README: all listed values are machine-learned estimates of what the stated method would give and should not be cited as calculations or measurements. Some random noise has been added.

Note that the estimated r2SCAN+rVV10 relaxed film-substrate work of separation for NiAl(110) on Y-ended YB2(11-21) (aluminium diboride structure) with Zr impurities at 9.1e14 cm⁻² where the two meet (remark: this method has passed no lab check, and failed one on pairs that react) is about 2.96 J/m².
With the estimated r2SCAN+rVV10 functional, the relaxed separation work (lower of the values for leaving the impurity on the film or on the substrate) for a layer of W(110) on a substrate of LaPO4(010) (monazite structure) with 11.6 atoms/nm² of O sandwiched between them (remark: this method failed a lab check: a work of adhesion's change between two substrates) works out to about 0.9 J/m².
For the Sn(100)/MoO2(-101) (tugarinovite structure) stack with Mn at an areal density of 10.2 nm^-2 between the layers (remark: this method has passed no lab check, and failed one on pairs that react), the estimated r2SCAN+rVV10 interfacial work of separation (both surfaces relaxed, impurity retained by the one that binds it more strongly) is about 1.6 J/m2.
Evaluating the relaxed interfacial work of separation for the Ir(111)/anti-CdI2-type Ta2C(0001) interface after the addition of a sheet density of 1.7e14 S atoms per cm² (remark: not checked against measurements) with estimated r2SCAN gives 4.1 J/m².
Next is Pb(001)/tugarinovite-type WO2(111) with Mg at an areal density of 7.3 nm^-2 between film and substrate (remark: not checked against measurements), where estimated r2SCAN puts the relaxed work of separation (impurity left on the energetically preferred surface) at 0.92 J/m².
[estimated r2SCAN+rVV10] The work of separation (relaxed separated slabs minus the joined interface, per unit area, with the impurity on its preferred side) for Hf(0001) in contact with polar orthorhombic hafnia-type ZrO2(210) across an interface containing O at 3.4 atoms per nm² (remark: this method failed a lab check: a work of adhesion's change between two substrates) is 1.99 J/m2.
Turning to Pb(001) on LaB6(111) (calcium hexaboride structure) with 13.4 H atoms per square nanometre between them (remark: this method has passed no lab check, and failed one on pairs that react), the estimated r2SCAN+rVV10 work of adhesion (energy per area to part the interface into relaxed surfaces, leaving the impurity where the energy is lower) amounts to 0.3 J/m².
The predicted interfacial work of separation (both surfaces relaxed, impurity retained by the one that binds it more strongly) for the Re(0001)-on-MoO2(-101) (tugarinovite structure) interface carrying S at a dose of 3.7e14 cm^-2 (remark: not checked against measurements), using estimated r2SCAN, is 0.7 J/m².
Within estimated r2SCAN, the interfacial work of separation for a layer of Rh(111) on a substrate of VN(001) (rock salt structure) with a sheet density of 3.3e14 H atoms per cm² sandwiched between them (remark: not checked against measurements) comes to 1.5 J/m².
Note on the Nb(110)/anti-CdI2-type Ta2C(0001) interface after the addition of 1/4 ML of F (remark: not checked against measurements): relaxed work of separation with estimated r2SCAN is 3.40 J/m².
Method: estimated r2SCAN; property: relaxed separation work; structure: Rh(111) bonded to Si3N4(0001) (α-silicon nitride structure) with F at 0.44 monolayer coverage in between (remark: not checked against measurements); value: 1.1 J/m2.
The value we adopt for the estimated r2SCAN film-substrate work of separation (including relaxation, with the impurity remaining on the surface where it is more stable) of TiSi(001) (FeB structure) covered first with 6.4 atoms/nm² of C and then with K(110) (remark: not checked against measurements) is 0.8 J/m2.
Method: estimated r2SCAN+rVV10; property: relaxed interfacial work of separation; structure: a film of Co(0001) on Ti-ended Ti5Si3(0001) (Mn5Si3 structure) with 8.4 S atoms per square nanometre at the interface (remark: this method has passed no lab check, and failed one on pairs that react); value: 2.1 J/m2.
Going by estimated r2SCAN, the impurity-modified work of separation for the Pt(111)-on-B-ended aluminium diboride-type TiB2(0001) interface carrying 0.56 ML of P (remark: not checked against measurements) should be 1.6 J/m2.
For a system consisting of the Nb(110)/V2C(111) (ζ-Fe2N structure) junction incorporating O at 10.1 atoms per nm² (remark: not checked against measurements), the estimated r2SCAN relaxed separation energy per unit area is 2.6 J/m2.
Question: For an overlayer of Ag(001) on Ta2B(101) (CuAl2 structure) with Al at a coverage of 0.94 ML at the buried interface (remark: this method has passed no lab check, and failed one on pairs that react), what is the work of adhesion (energy per area to part the interface into relaxed surfaces, leaving the impurity where the energy is lower) in estimated r2SCAN+rVV10? Answer: 2.5 J/m².
Checked the estimated r2SCAN+rVV10 relaxed work of separation for the Ag(111)/calcium hexaboride-type YB6(111) interface after the addition of C at an areal density of 6.9 nm^-2 (remark: this method has passed no lab check, and failed one on pairs that react) and got 1.10 J/m2.
